Crystal  Space group  Case  Functional  Remark  Result
molybdenum  -  Ba as a dilute alloying solute  ML-DFT-r2SCAN  -  heat of solution from its element 6.2 eV
AcClF₅IPb₂  C2  -  ML-r2SCAN+rVV10  -  shear modulus 20 GPa
Al2TeO6  P42/mnm  -  ML-DFT-r2SCAN  -  formation energy -2.4 eV per atom
amorphous Nb₀.₁₁Sc₀.₀₅B₀.₇P₀.₁₄  -  -  ML-DFT-r2SCAN  a learned potential made the glass  formation energy -0.2 eV/atom
scandium iron silicide Sc₂FeSi₂  C2/m  (2 0 1̄) surface plane  ML-DFT-r2SCAN  -  work function 3.1 eV
lanthanum yttrium nitride LaY₅N₆  C2/m  -  ML-DFT-r2SCAN  -  predicted band gap 0.5 eV
nickel gallium tungsten oxide NiGaW₂O₈  Pc  -  ML-r2SCAN+U  -  predicted band gap 1.4 eV
C6K8PbBr10O4  C2/c  -  ML-r2SCAN+rVV10  -  shear modulus 8 GPa
cesium rubidium lutetium oxide Cs₃Rb₂Lu₅O₁₀  P2₁  single Lu ↔ Cs site swap, charge: 0  ML-DFT-r2SCAN  -  energy to exchange two nearby atoms 3.3 eV
H2Si2O3  P321  -  ML-DFT-r2SCAN  -  static dielectric constant 3.8
AgAlCdHgS₄  I4̄  -  ML-r2SCAN+rVV10  -  predicted band gap 1.2 eV
strontium tin oxide SrSn₈O₁₆  P1̄  -  ML-r2SCAN+U  -  hole mass 4 m_e
MgSe/Al₀.₇₅Ga₀.₂₅As₀.₃₁₂₅Sb₀.₆₈₇₅ heterojunction on a (001) InP substrate  -  -  ML-HSE06+SOC  this method failed a lab check  hole barrier from the first layer into the second -2.3 eV
CdSe/AlSb heterojunction on a (001) InAs substrate  -  -  ML-HSE06+SOC  this method failed a lab check  hole barrier from the first layer into the second -1.2 eV
scandium oxyorthosilicate  Cmcm  at 300 K  ML-DFT-r2SCAN  -  isotopically pure lattice thermal conductivity 9 W/(m K)
NiAu₇ intermetallic  Fm3̄m  (3 3 1) surface plane  ML-r2SCAN+rVV10  -  surface energy 1.4 J/m²
strontium cobalt scandium nitride Sr₂Co₂ScN₃  P2/m  -  ML-DFT-r2SCAN  -  predicted band gap 0.0 eV
Y₃Pt₃Zr₈ intermetallic  Immm  (0 1 0) surface plane  ML-DFT-r2SCAN  -  surface energy 1.5 J/m²
vanadium manganese carbide V₄Mn₂C₅  C2/m  (1 0 0) surface plane  ML-DFT-r2SCAN  -  work function 4.4 eV
scandium yttrium nitride Sc₅YN₆  C2/m  -  ML-DFT-r2SCAN  -  electron effective mass 0.24 electron masses
CaCuAl₄ intermetallic  Cmcm  -  ML-DFT-PBEsol  -  shear modulus 53 GPa
Au₃K₂Te₄Y₃  P3m1  -  ML-DFT-r2SCAN  -  shear modulus 17 GPa
amorphous SiAlOxNy (Si:Al = 57:43, O:N = 90:10)  -  -  ML-DFT-r2SCAN  a learned potential made the glass  predicted gap with tail states 3.9 eV
lanthanum carbide La₃C₂  P4/mbm  (2 1 1) surface plane  ML-DFT-PBEsol  -  surface energy 0.8 J/m²
MgSiO3  P1  at 300 K  ML-DFT-r2SCAN  -  isotopically pure lattice thermal conductivity 6 W/(m K)
Sr₂AgO₂I₂ bilayer  -  -  ML-r2SCAN+rVV10  this method failed a lab check  work of separation 0.27 J/m²
barium tin oxide Ba₂Sn₃O₈  C2/m  Ti substituting for Sn  ML-r2SCAN with HSE06 band edges  further charges may be stable  transition level above valence band (0/-1) 4.0 eV
barium telluride Ba₃Te₄  C2/m  -  ML-r2SCAN, quasi-harmonic to first order  -  mean linear thermal expansion at 300 K by r2SCAN 17 10⁻⁶/K
Ag5BeSbTe2  P3m1  -  ML-r2SCAN+rVV10  -  bulk modulus 62 GPa
zirconium lead oxide Zr₂PbO₆  C2/c  (3 1 1) surface plane  ML-RPBE  -  adsorption energy of H by RPBE -1.7 eV
ruthenium silicide Ru₅Si₄  Pnma  (1 0 0) surface plane  ML-DFT-r2SCAN  -  work function 4.6 eV
Sm2Co2Al  I41/amd  -  ML-DFT-r2SCAN  -  shear modulus 28 GPa